Task: estimate the ML-r2SCAN+rVV10 result for Ca10Mg5Sn5Te12O8 in Imm2.
Answer: bulk modulus K 49.4 GPa

Q: What does ML-r²SCAN give for Hf<sub>5</sub>Sn<sub>2</sub> in Ibam?
A: The bulk modulus K is 115 GPa.

Task: estimate the ML-r2SCAN+rVV10 result for La<sub>3</sub>Co<sub>2</sub>SiC<sub>4</sub> in R-3m.
Answer: bulk modulus K 123 GPa

Q: What does ML-r²SCAN give for Sr<sub>2</sub>Nd<sub>3</sub>Zn<sub>5</sub>In<sub>3</sub>Au<sub>2</sub> in P3m1?
A: The bulk modulus K is 56 GPa.

Q: What does ML-r2SCAN+U give for Fe<sub>3</sub>WO<sub>6</sub> in Cmc2<sub>1</sub>?
A: The bulk modulus K is 114 GPa.

Task: estimate the ML-r²SCAN result for ScCo3GeC in P6/mmm.
Answer: bulk modulus K 209 GPa

Task: estimate the ML-r²SCAN result for La<sub>2</sub>Co<sub>3</sub>Ge<sub>5</sub> in Ibam.
Answer: bulk modulus K 109 GPa

Q: What does ML-r²SCAN give for Nb<sub>2</sub>FeCoCu<sub>2</sub> in P4/mmm?
A: The bulk modulus K is 170 GPa.

Task: estimate the ML-r²SCAN result for Mg<sub>7</sub>Sc<sub>5</sub>Ti<sub>6</sub>Sb<sub>24</sub> in P-3m1.
Answer: bulk modulus K 62 GPa

Task: estimate the ML-r²SCAN result for La<sub>2</sub>YRh<sub>4</sub>Al in I4/mmm.
Answer: bulk modulus K 104 GPa

Task: estimate the ML-r2SCAN+rVV10 result for Y<sub>2</sub>SeS<sub>2</sub> in Immm.
Answer: bulk modulus K 55 GPa

Q: What does ML-r²SCAN give for Zr<sub>2</sub>VHg<sub>16</sub>W<sub>2</sub> in P31m?
A: The bulk modulus K is 62 GPa.

Task: estimate the ML-r²SCAN result for Co<sub>4</sub>Ni<sub>4</sub>Pd in I4/mmm.
Answer: bulk modulus K 210 GPa

Task: estimate the ML-r²SCAN result for CoIr<sub>5</sub>Rh<sub>3</sub>W<sub>3</sub> in I-43m.
Answer: bulk modulus K 330 GPa

Task: estimate the ML-r2SCAN+rVV10 result for LiIn2AsTe2 in I-4m2.
Answer: bulk modulus K 36.1 GPa

Q: What does ML-PBEsol give for TiC in Fm-3m?
A: The bulk modulus K is 269 GPa.